SnPd4V2 [C2/m] by ML-DFT (r2SCAN) -> speed of sound (transverse waves) 2.42 km/s
Sn8In5Ag [P-42m] by ML-r²SCAN+rVV10 -> speed of sound (transverse waves) 1.35 km/s